Machine-learning estimates, not calculations

With ML-estimated HSE06, we obtain for Ag on the Si sublattice and the Cr interstitial side by side in diamond cubic Si an energy lowering upon pairing, Ag_Si(-2) + Cr_i(+1) → Ag_Si–Cr_i(-1) of 1.64 eV.

With ML-predicted HSE06, we obtain for Ba occupying one Zr site immediately neighbouring the Ta_Zr substitutional defect in monoclinic ZrO2 in P21/c a fixed-charge binding energy for Ba_Zr(-2) + Ta_Zr(+1) → Ba_Zr–Ta_Zr(-1) of 0.54 eV.

Calculations on a single C interstitial with the Si-on-Sc substitution as its nearest neighbour in bixbyite Sc2O3 with surrogate HSE06 yield a neutral complex dissociation energy of 2.96 eV.

With ML-predicted HSE06, we obtain for the nearest-neighbour pair of substitutional Ta on the Al site and Si occupying one Al site in α-Al2O3 in R-3c a neutral complex dissociation energy of 1.89 eV.

Calculations on the 1NN complex of the Sr_In substitutional defect with a single N atom replacing P in zinc-blende InP in F-43m with surrogate HSE06 yield a complex binding energy for total charge +1 of 0.63 eV.

With ML-HSE06, we obtain for C on O's site next to a vacancy of In in bixbyite In2O3 an energy gain upon C_O(+2) + v_In(0) → C_O–v_In(+2) of 6.47 eV.

Calculations on the nearest-neighbour configuration of Ge on the Sn sublattice and the Sn-on-O substitution in rutile SnO2 with ML-HSE06 yield an energy lowering upon pairing, Ge_Sn(0) + Sn_O(+1) → Ge_Sn–Sn_O(+1) of 1.38 eV.

With ML-DFT-HSE06, we obtain for a scandium substitutional on copper paired with the vanadium interstitial in cuprite (cuprous oxide) a complex binding energy (Fermi level at the valence band maximum, energy cost of separating the pair) of -1.62 eV.

Calculations on a complex of K substituting for Hf and Re at a Hf site in HfSiO4 in I41/amd with ML-estimated HSE06 yield a binding energy (positive if they attract) (K_Hf(-3) + Re_Hf(0) → K_Hf–Re_Hf(-3)) of 0.29 eV.

With surrogate HSE06, we obtain for Mn on Ga's site next to P on N's site in hexagonal GaN an energy gain upon Mn_Ga(+2) + P_N(0) → Mn_Ga–P_N(+2) of 0.84 eV.

With surrogate HSE06, we obtain for Al on Si's site next to Al on Si's site in 3C-SiC a fixed-charge binding energy for Al_Si(0) + Al_Si(0) → Al_Si–Al_Si(0) of 0.17 eV.

With ML-HSE06, we obtain for a complex of an arsenic atom occupying a silicon site and an iron atom at an interstitial site in zinc-blende SiGe (an ordered alloy) a binding energy (positive if they attract) (As_Si(+1) + Fe_i(0) + e⁻ → As_Si–Fe_i(0)) of 0.07 eV.